At the ML-r2SCAN level, YCu6Al6 (Immm, #71) shows a bulk elastic modulus of 124 GPa. At the ML-r2SCAN level, HfZrNi (R-3, #148) shows a bulk elastic modulus of 128 GPa. According to ML-r2SCAN, RhPdIn2ZnAl3 (P4/nmm, #129) has a bulk elastic modulus of 106 GPa. At the ML-r2SCAN+rVV10 level, ZnO3 (P-42_1m, #113) shows a bulk elastic modulus of 105 GPa.